Surrogate-model predictions

Compound  Symmetry  Case  Functional  Result
GaN  -  Sn substituting for Ga neighboring the O interstitial  ML-estimated HSE06  E<sub>bind</sub> (isolated defects minus complex) for Sn<sub>Ga</sub><sup>1+</sup> + O<sub>i</sub><sup>0</sup> → (Sn<sub>Ga</sub>-O<sub>i</sub>)<sup>1+</sup> -0.04 eV
tetragonal rutile SnO<sub>2</sub>  -  Ba substituting for Sn neighboring F substituting for O  ML-HSE06  E<sub>bind</sub> (isolated defects minus complex) for Ba<sub>Sn</sub><sup>1-</sup> + F<sub>O</sub><sup>1+</sup> → (Ba<sub>Sn</sub>-F<sub>O</sub>)<sup>0</sup> 1.34 eV
tetragonal SrTiO<sub>3</sub>  I4/mcm  N substituting for O neighboring Re substituting for Sr  ML-HSE06  E<sub>bind</sub> (isolated defects minus complex) for N<sub>O</sub><sup>1-</sup> + Re<sub>Sr</sub><sup>1+</sup> → (N<sub>O</sub>-Re<sub>Sr</sub>)<sup>0</sup> 0.43 eV
4H-SiC  -  Bi substituting for C neighboring a C self-interstitial  estimated HSE06  E<sub>bind</sub> (isolated defects minus complex) for neutral pair from neutral constituents 1.44 eV
zinc-blende InP  F-43m  Lu on In's site next to Mn on In's site  ML-HSE06  E<sub>bind</sub> (isolated defects minus complex) for Lu<sub>In</sub><sup>0</sup> + Mn<sub>In</sub><sup>1+</sup> → (Lu<sub>In</sub>-Mn<sub>In</sub>)<sup>1+</sup> 0.1 eV
alpha-Al2O3  R-3c  As on O's site next to Se on O's site  ML-predicted HSE06  E<sub>bind</sub> (isolated defects minus complex) for E<sub>F</sub> at the VBM -1.55 eV
β-Si<sub>3</sub>N<sub>4</sub>  -  Na substituting for Si neighboring Zr substituting for Si  ML-HSE06  E<sub>bind</sub> (isolated defects minus complex) for neutral pair from neutral constituents 0.53 eV
Si2N2O  Cmc21  Te on O's site next to interstitial Na  ML-estimated HSE06  E<sub>bind</sub> (isolated defects minus complex) for Te<sub>O</sub><sup>0</sup> + Na<sub>i</sub><sup>1+</sup> → (Te<sub>O</sub>-Na<sub>i</sub>)<sup>1+</sup> 0.43 eV
InGaZnO<sub>4</sub>  P2/m  Cd substituting for Ga neighboring the H interstitial, ordered arrangement of the alloy atoms  estimated HSE06  E<sub>bind</sub> (isolated defects minus complex) for Cd<sub>Ga</sub><sup>0</sup> + H<sub>i</sub><sup>1+</sup> → (Cd<sub>Ga</sub>-H<sub>i</sub>)<sup>1+</sup> 0.28 eV
ordered Hf<sub>0.5</sub>Zr<sub>0.5</sub>O<sub>2</sub>  Pc  Ca substituting for Zr neighboring W substituting for Hf, ordered arrangement of the alloy atoms  ML-predicted HSE06  E<sub>bind</sub> (isolated defects minus complex) for Ca<sub>Zr</sub><sup>2-</sup> + W<sub>Hf</sub><sup>0</sup> → (Ca<sub>Zr</sub>-W<sub>Hf</sub>)<sup>2-</sup> 0.13 eV
ZnTe  -  Se substituting for Te neighboring the vanadium interstitial  ML-estimated HSE06  E<sub>bind</sub> (isolated defects minus complex) for Se<sub>Te</sub><sup>0</sup> + vanadium<sub>i</sub><sup>1-</sup> → (Se<sub>Te</sub>-vanadium<sub>i</sub>)<sup>1-</sup> 0.31 eV
h-BN  P6<sub>3</sub>/mmc  N-on-B antisite defect neighboring S substituting for N  ML-predicted HSE06  E<sub>bind</sub> (isolated defects minus complex) for neutral pair from neutral constituents 3.18 eV